formula & space group & method & bulk modulus [GPa] \\
\hline
rhombohedral Nb3Mo3ZrSi & R3, rhombohedral & ML-r²SCAN & 200 \\
cubic Sn6SiO8 & F-43m, cubic & ML-r2SCAN+rVV10 & 42.9 \\
monoclinic MgSeO4·H2O & C2/c, monoclinic & ML-r²SCAN & 50.5 \\
triclinic RbMg2GaAsH3F2 & P-1, triclinic & ML-r²SCAN & 22.6 \\
Pt2HfGa & I4/mmm & ML-r²SCAN & 202 \\
orthorhombic ordered NaAl1.5In2.5 & Cmc2_1, orthorhombic & ML-r²SCAN & 41.7 \\
tetragonal La5ZnSe4 & I4/mmm, tetragonal & ML-r2SCAN+rVV10 & 69 \\
hexagonal Hf6BBi2 & P-62m, hexagonal & ML-r²SCAN & 123 \\
triclinic ordered Na3Al0.75In0.25F6 & P1, triclinic & ML-r²SCAN & 50.7 \\
rhombohedral ScBr3 & R-3c, rhombohedral & ML-r²SCAN & 18.0 \\
Cs5KPu6VOF26 & P-1 & ML-r2SCAN+U & 42.9 \\
triclinic Lu2V2O7 & P-1, triclinic & ML-r2SCAN+U & 128 \\
monoclinic Y6GeP2Se3 & C2/m, monoclinic & ML-r²SCAN & 81 \\
monoclinic Li3Ga4Fe9Co16 & C2/m, monoclinic & ML-r2SCAN+rVV10 & 176 \\
W3Au2Si6 & Immm & ML-r²SCAN & 197 \\
tetragonal Cs4Ga3Se3I5Cl10 & I-4, tetragonal & ML-r²SCAN & 9.4 \\
orthorhombic PbCo(SeO3)2 & Pna2_1, orthorhombic & ML-r2SCAN+U & 54 \\
tetragonal MgAlZn2Cu2 & P4/mmm, tetragonal & ML-r²SCAN & 93 \\
tetragonal SrNdNiLi & P4/nmm, tetragonal & ML-r2SCAN+rVV10 & 24.0 \\
orthorhombic PrP & Pnma, orthorhombic & ML-r²SCAN & 78 \\
triclinic Ca2B5O9Cl·H2O & P1, triclinic & ML-r2SCAN+rVV10 & 92 \\
tetragonal Sc2FeZnC & P4/mmm, tetragonal & ML-r²SCAN & 115 \\
orthorhombic PdSc6S4 & Cmcm, orthorhombic & ML-r2SCAN+rVV10 & 102 \\
MgTaMoO6 & P42nm & ML-r2SCAN+U & 198 \\
orthorhombic SnPS & F222, orthorhombic & ML-r2SCAN+rVV10 & 24.7 \\
rhombohedral EuGa8Re4Mo2 & R-3, rhombohedral & ML-r²SCAN & 153 \\
LiPtFe4 & I4/mcm & ML-r2SCAN+rVV10 & 138 \\
SrCa2Ag3As3O12 & P-1 & ML-r²SCAN & 75 \\
monoclinic CuIn2Si2N5 & C2, monoclinic & ML-r²SCAN & 180 \\
orthorhombic Pd8Bi2As & Pmmm, orthorhombic & ML-r²SCAN & 139 \\
tetragonal CaLa2Te2F4 & I4/mmm, tetragonal & ML-r²SCAN & 72 \\
tetragonal Mn28ZnAg31Pd11 & P4/mmm, tetragonal & ML-r²SCAN & 107 \\